## WAuSnSe2 (P3m1)
ML-G0W0 with spin-orbit coupling results
predicted energy gap: 0.5 eV

## NaZn<sub>4</sub>Ag<sub>3</sub>Bi<sub>4</sub>Te<sub>12</sub> (Cc)
ML-DFT-HSE06 results
predicted energy gap: 1.1 eV